All results below come from a machine-learned surrogate that estimates what the named method would give; none is a calculation or measurement. Some random noise has been added.

Going by ML-HSE06, the binding energy (positive if they attract) (between neutral defects) for Sb on Sn's site next to Te on O's site in alpha-SnO (P4/nmm) should be 0.1 eV.
The binding energy (positive if they attract) (between neutral defects) obtained with ML-HSE06 for the (Liᵢ–Clᵢ) defect complex in CuAu-I ordered In₀.₅Ga₀.₅As (P4̄m2, ordered alloy structure) is 0.2 eV.
The ML-HSE06 functional places the binding energy (positive if they attract) (between neutral defects) for a vacancy of O next to Li on Hf's site in monoclinic HfO2 (P21/c) at 7.4 eV.
Modelling a pair of adjacent defects in ML WS2 comprising selenium on the S sublattice and an adsorbed zirconium atom with ML-HSE06, one finds that the pair dissociation energy (energy needed to split the neutral pair into isolated neutral defects) is about 0.95 eV.
If ML-HSE06 is used for a vacancy of Hf next to Re on Zr's site in HfZrO4 (Pc, an ordered alloy), the resulting binding energy (positive if they attract) (between neutral defects) is about 2.5 eV.
